Approximate values: calculated results with some random noise added.

As for Ta on Mo's site next to a vacancy of S in 2H-MoS2 (P63/mmc), the binding energy of the complex for Ta$_\text{Mo}$ (q = -1) + V$_\text{S}$ (q = 0) -> (Ta$_\text{Mo}$–V$_\text{S}$) (q = -1) (positive = bound) with approximate HSE06 comes out at about 0.10 eV.
According to approximate r2SCAN+rVV10 with HSE06 band edges, the hole barrier height for YSi(001) [Cmcm] on a Sc$_{2}$O$_{3}$(110) [Ia-3] substrate (remark: this method failed a lab check: a barrier's change between two metals on one substrate) equals about 3.97 eV.
For the 3D migration barrier for Hf migration by the vacancy mechanism in InP (F-43m, zinc-blende, on In's site, paired with a vacancy of In, charge -2), the approximate r²SCAN value is 1.8 eV.
Property: segregation energy relative to the bulk; system: the Al_Si defect coordinated to 3 Co and 4 Si at site 2 in plane 1 of Si/a-Co$_{0.50}$Si$_{0.50}$ junction sample 1; approximate HSE06 + SOC value: about -1.11 eV.
Approximate r2SCAN+rVV10 with HSE06 band edges puts the CBM of the film relative to the substrate for the V$_{2}$O$_{5}$(001) [P2$_{1}$/m]/NdCuS$_{2}$(001) [P2$_{1}$/c] heterojunction (remark: 4f levels left out) at about -1.5 eV.
Question: For the V$_\text{Hf}$-V$_\text{O}$ complex in zircon-type hafnium orthosilicate, what is the metastable ε(0/+1) − E$_{v}$ in approximate r²SCAN? Answer: 0.3 eV.
Estimated metastable ε(0/+1) − E$_{v}$ for the F$_\text{O}$-Y$_\text{Al}$ complex in sapphire (aluminium oxide) (approximate r²SCAN): about 7.0 eV.
Note on interstitial Zr (Zr$_\text{i}$) diffusion in rutile germanium oxide (P4$_{2}$/mnm, #136, charge state +4) (remark: In r2SCAN a form with the displaced host atom further from the guest, or the host further rearranged, lies up to 0.6 eV below the lowest compact form): 3D migration barrier with approximate HSE06 is about 2.05 eV.
Within approximate r2SCAN+rVV10 with HSE06 band edges, the electron barrier height for CuPd(110) on a tetragonal zirconia-structured HfO$_{2}$(001) substrate comes to 1.95 eV.
For substitutional Ga on Ge site 4, coordinated by 3 Ti, 2 Ge and 1 Si, in atomic layer 1 of the Si$_{0.5}$Ge$_{0.5}$/amorphous Ti$_{0.50}$(Si,Ge)0.50 interface (sample 9), approximate HSE06 + SOC gives the electron injection barrier shift as about 0.17 eV.
This section concerns the C$_\text{Si}$-Mg$_\text{Si}$ complex in 4H-silicon carbide (P6$_{3}$mc, #186), whose ε(−2/−1) − E$_{v}$ in approximate r²SCAN is about 1.45 eV.
Approximate HSE06 binding energy of the complex for neutral pair from neutral constituents (positive = bound) for the La$_\text{Hf}$-Si$_\text{Hf}$ complex in hafnium dioxide (Pca2$_{1}$, #29): 1.4 eV.
What does approximate HSE06 + SOC give for the CBM of the second layer relative to the first layer of the In$_{0.625}$Al$_{0.375}$As$_{0.375}$P$_{0.625}$–InP heterointerface on a (110) InP substrate? about -0.3 eV.
